Predictions of a model fitted to DFT for known or invented materials (not simulated directly):

When the (011) surface of Si2Te2OsPd (Immm) (from the bulk band edges) is calculated with ML-HSE06, the ionization potential is 5.1 eV. We ran ML-r2SCAN on TaNi2 on BeTe(001) and found that its interface energy is 1.4 J/m2.